Surrogate-model predictions for materials that may not exist.

Q: What does ML-r2SCAN give for a-Al2O3 covered by crystalline Ru3Pt, with 2 interfacial O atoms per nm² (remark: a learned potential made the glass)?
A: The work of adhesion W_ad for rigid separation is 1.37 J/m².

Task: estimate the ML-r2SCAN+rVV10 result for tetragonal Ba3 Ga2 in I4/mmm.
Answer: plasma energy 3.11 eV

Q: What does ML-r2SCAN give for a-W72Co22Ta6 (remark: a learned potential made the glass)?
A: The ρ is 16.65 g/cm3.

Q: What does ML-HSE06 with spin–orbit coupling give for In0.875Al0.125As0.8125P0.1875/In0.25Al0.75As0.6875Sb0.3125, pseudomorphic on GaSb(001) (remark: this method failed a lab check)?
A: The ΔE_c (In0.25Al0.75As0.6875Sb0.3125 relative to In0.875Al0.125As0.8125P0.1875) is 0.79 eV.

Q: What does ML-r2SCAN+rVV10 give for the orthorhombic PtSi (101)/tetragonal SeO2 (100) interface (remark: this method failed a lab check)?
A: The W_sep is 0.87 J/m².

Task: estimate the ML-r2SCAN+rVV10 with HSE06 band edges result for a tetragonal AgInTe2 (001)/rhombohedral CaCN2 (01-12) heterostructure.
Answer: ΔE_v (AgInTe2 relative to CaCN2) 0.76 eV

Task: estimate the ML-r2SCAN result for triclinic Ag2 Bi1 Cu1 Nb4 O12 in P-1.
Answer: estimated E_g 0.96 eV

Task: estimate the ML-r2SCAN result for monoclinic La3 Rh2 Zn9 in P21/m.
Answer: formation energy -0.46 eV per atom